Estimates for ideal, clean interfaces

compound, method, remark, work of separation [J/m²]
hexagonal Nb2AlC (0001) on top of trigonal Li2CeN2 (0001), ML-r²SCAN+rVV10, this method failed a lab check: work of separation, 1
orthorhombic AuSn4 (010) on top of rock-salt MgO (100), ML-r²SCAN+rVV10, this method failed a lab check: work of separation, 0.39
AlB2-type ThNi2 (10-10) on top of Chevrel-phase Mo3Te4 (11-20), ML-r²SCAN+rVV10, -, 1.94
orthorhombic Ag3Sn (001) on top of hexagonal Co (10-10), ML-r²SCAN+rVV10, -, 2.57
Fm-3m HoAs(100) on Pm-3m SrTiO3(110), ML-r²SCAN+rVV10, this method failed a lab check: work of separation, 1.01
Ta-ended ε-TaN-type TaN (0001) with an Ir (001) overlayer, ML-r²SCAN+rVV10, "this method has passed no lab check, and failed one on pairs that react", 7.17
cubic YPt3 (110) on top of cubic Rb2O (111), ML-r²SCAN+rVV10, this method failed a lab check: work of separation, 1.15
hexagonal WC (11-20) on top of SiO2 (100) [P41212], ML-r²SCAN+rVV10, this method failed a lab check: work of separation, 2.86